compound; space group; theory; remark; estimated band gap E_g [eV]
Nd2H4BrClO4; P-3; ML-DD-r2SCANH with spin-orbit coupling; 4f levels left out; 7.24
orthorhombic Ba2MnO24Sr6Zr7; Cmm2, #35; ML-HSE06 hybrid DFT; -; 3.54
triclinic C24H24N4O4Si; P-1, #2; ML-HSE06 hybrid DFT; -; 3.33
rhombohedral BiLiS5Te3Y4; R-3m, #166; ML-HSE06 hybrid DFT; -; 2.22
monoclinic Ba3Ge2Zn; P2_1/c, #14; ML-HSE06 hybrid DFT; -; 0.54
rhombohedral GeNiO3; R-3, #148; ML-G0W0 with spin-orbit coupling; -; 4.58
orthorhombic AgBaS2SeY; Cmcm, #63; an ML model of an optimally tuned hybrid with spin-orbit coupling; -; 2.76
orthorhombic ScSiTeY; Cmcm, #63; ML-HSE06 hybrid DFT; -; 0.00